Rough figures, taken from calculations and perturbed at random.

The ΔE_seg (bulk Si → interface) for Na as an interstitial at the interface of Si0.5Ge0.5 on Si(110) (1.19×10¹⁴ per cm²) (remark: the alloy is an ordered stand-in), according to approximate r2SCAN meta-GGA, is about -0.27 eV.
Q: What is the approximate HSE06 hybrid DFT impurity segregation energy (interface minus bulk GaAs) for Bi in place of As at the interface of Al0.5Ga0.5As on GaAs(001) (1.56×10¹⁴ per cm²)? A: 0.03 eV.
Density functional theory with approximate HSE06 hybrid DFT puts the impurity segregation energy (interface minus bulk In₀.₂₅Ga₀.₇₅N) for substitutional Sc on the Ga or In site at the In₀.₂₅Ga₀.₇₅N/GaN(0001) heterointerface (2.85×10¹⁴/cm²) (remark: a nearly equal site gives another shift) at about 0.00 eV.
When substitutional Cd on the Al or Ga site at the Al₀.₅Ga₀.₅As/GaAs(001) heterointerface (0.78×10¹⁴/cm²) is treated with approximate r2SCAN meta-GGA, the impurity segregation energy (interface minus bulk Al₀.₅Ga₀.₅As) is about -0.16 eV.
In this work, the impurity segregation energy (interface minus bulk In₀.₅Al₀.₅As) for substitutional Bi on the As or P site at the In₀.₅Al₀.₅As/InP(001) heterointerface (1.43×10¹⁴/cm²) at the approximate HSE06 hybrid DFT level is about -0.10 eV.
In the case of Cu_i at the Ge/Si(110) heterointerface (0.8×10¹⁴/cm²) (remark: another sort of site lies lower), the ΔE_seg (bulk Si → interface) from approximate r2SCAN meta-GGA is 0.05 eV.
Estimated impurity segregation energy (interface minus bulk Si₀.₇₅Ge₀.₂₅) for B_Ge or B_Si at the interface between Si and the Si₀.₇₅Ge₀.₂₅(001) substrate (0.83×10¹⁴/cm²) (remark: the alloy is an ordered stand-in) (approximate r2SCAN meta-GGA): about -0.05 eV.
The approximate HSE06 hybrid DFT data give the impurity segregation energy (interface minus bulk In₀.₅Ga₀.₅P) for Te in place of P at the interface of In0.5Al0.5P on In0.5Ga0.5P(001) (1.55×10¹⁴ per cm²) as 0.04 eV.
Using approximate r2SCAN meta-GGA, we find that the impurity segregation energy (interface minus bulk Si₀.₅Ge₀.₅) for the Si₀.₅Ge₀.₅/Si(110) heterostructure with an interfacial Ge or Si atom replaced by C (0.6×10¹⁴/cm²) (remark: the alloy is an ordered stand-in) is -0.16 eV.
Property: impurity segregation energy (interface minus bulk GaN); system: Te replacing N at the interface between Al₀.₂₅Ga₀.₇₅N and the GaN(0001) substrate (2.85×10¹⁴/cm²); approximate r2SCAN meta-GGA value: about 0.0 eV.
Result for the Si₀.₅Ge₀.₅/Si(111) heterostructure with an interfacial Ge or Si atom replaced by Te (1.95×10¹⁴/cm²) (remark: the alloy is an ordered stand-in), approximate HSE06 hybrid DFT level, impurity segregation energy (interface minus bulk Si₀.₅Ge₀.₅): about -0.19 eV.
